Estimates, from a fitted model

Table. ML-estimated direct bandgap [electron volts].
Cs₂ZrI₆, 2.28
YMoN₃, 2.22
Eu₀.₉₇Ba₀.₀₃O, 1.06
Ga₂Te₂.₈₈Se₀.₁₂, 1.20
P₃IrAs₃, 1.21
Ta0.6V0.4NO, 2.30
ScH6Au3, 2.04
BiCl, 1.18